Estimates, from a fitted model

Each compound, then its ML-estimated thermal conductivity [W/(m K)]
TeO, 4.3
PBrF8, 1.1
ScPtN, 14
Pb₀.₈₁Sn₀.₁₉S, 0.70
KLiF2, 4.1
BaTiTe₃, 0.53
TlAg₂I₃, 0.18
Co₄Ga₄Zr₃, 9
Cs₃Bi₂I₆Br₃, 0.20
CuLiSe, 2.0
SrFMgBiS3, 1.0
Cu₆O₁₁, 18
K₉Te₆Bi, 0.65
BSbC₃Se₂OF₆ [P-1, triclinic], 0.9
Zn₃MoO₆ [R-3, rhombohedral], 2.5
Li3Ca3Cd6Sb4P3, 1.6
CsBBr₄, 0.56
SrY₂PtO₅, 2.3
KAg2I3, 0.19
Ca₂.₉₅₈Mn₀.₀₀₃Al₁.₉₄Fe₀.₀₉₉Si₃Se₃.₆O₈.₄, 2.6
CsAg₂.₇Cu₀.₃Te₂, 0.21
TaFeO₃, 3.6
Rb₃AgGe₃Se₈, 0.48
HoTl2GaTe4, 0.44